Rough figures, taken from calculations and perturbed at random.

Checked the approximate hybrid DFT (HSE06) transition level above valence band (+3/+2) for nitrogen substituting for oxygen neighboring yttrium substituting for hafnium (N_O–Y_Hf) in m-HfO₂ (remark: the host may rearrange around N_O–Y_Hf(+2)) and got 1.49 eV.
We report the approximate hybrid DFT (HSE06) metastable transition level above valence band (+1/0) for phosphorus substituting for silicon neighboring a hydrogen interstitial defect (P_Si–Hᵢ) in 4H-SiC as 1.02 eV.
Approximate hybrid DFT (HSE06) | Bi in place of Ge or Si at the interface of Si0.5Ge0.5 on Si(111) (1.95×10¹⁴ per cm²) (remark: the alloy is an ordered stand-in) | partition energy (inside Si0.5Ge0.5 less inside Si) | about 0.14 eV
For a system consisting of Zr on In's site next to a vacancy of In in bixbyite In2O3 (Ia-3), the approximate hybrid DFT (HSE06) binding energy (positive if they attract) (between neutral defects) is 1.28 eV.
Evaluating the shift of the electron barrier for the selenium impurity occupying silicon site 1 in plane 2, surrounded by 4 Si, at an amorphous Ti₀.₅₀Si₀.₅₀ contact on silicon (sample 1) with approximate r²SCAN (VASP, relaxed) gives about -0.11 eV.
With the approximate hybrid DFT (HSE06) functional, the energy relative to the main interface site (in place of Ge, in the first atomic layer of Ge) for interstitial Cl at the Ge/Si(110) interface (sheet concentration of 1.59×10¹⁴ atoms/cm²) (remark: another sort of site lies lower) works out to -0.05 eV.
At the approximate DFT (r2SCAN) level, the lowest energy found relative to the nearest pair (charge +1, 4.01 Å apart) for a substitutional arsenic atom neighboring a substitutional silicon atom (As_Ge–Si_Ge) in diamond-cubic Ge (Fd-3m) is about 0.1 eV.
The entry for SnSe₂/PtTeS bilayer (remark: this method failed a lab check: barrier for holes) records the approximate r²SCAN+rVV10 with HSE06 band edges hole barrier from the lower sheet into the upper as about -0.29 eV.
For a film of CuPd(110) on TaN-terminated ε-TaN-type TaN(0001), we find the approximate r²SCAN+rVV10 work of separation to be about 2.9 J/m².
Method: approximate DFT (r2SCAN); property: migration barrier (in all three dimensions); structure: hydrogen hopping between interstitial positions in hcp Co (P6₃/mmc); value: 0.5 eV.
The approximate r²SCAN+rVV10 with HSE06 band edges number for the hole barrier from the lower sheet into the upper of Sb₂Te₃/phosphorene bilayer (remark: this method failed a lab check: barrier for holes) is about 0.09 eV.
Using approximate HSE06+SOC, we find that the shift of the electron barrier for the arsenic impurity occupying silicon site 1 in plane 2, surrounded by 4 Si, at an amorphous Mo₀.₃₃Si₀.₆₇ contact on silicon (sample 4) is -0.44 eV.
Within the approximate DFT (r2SCAN) approximation, the lowest energy found relative to the nearest pair (charge -1, 4.71 Å apart) for a substitutional carbon atom neighboring a substitutional indium atom (C_Ge–In_Ge) in diamond-cubic Ge takes the value 0.84 eV.
